Surrogate-model predictions for known or invented materials (not simulated directly):

Sc2BeSiSn2Se7S (space group Cm), As on S's site by ML-r²SCAN with HSE06 band edges (remark: further charges may be stable) => transition level above valence band (+1/0) 0.17 eV
monoclinic O11 Se2 V2 (space group #15), Ni dopant on a vanadium site by ML-r²SCAN with HSE06 band edges (remark: further charges may be stable) => transition level above valence band (+1/0) 1.58 eV
tetragonal Ca1 O4 Se1 (space group #88), F dopant on an O site by ML-hybrid DFT (HSE06) (remark: further charges may be stable) => transition level above valence band (+1/0) 2.70 eV
orthorhombic Ga1 N1 O1 Zn1 (space group #29), Ho dopant on a Zn site by ML-r²SCAN with HSE06 band edges (remark: further charges may be stable; 4f levels left out) => transition level above valence band (+1/0) 2.66 eV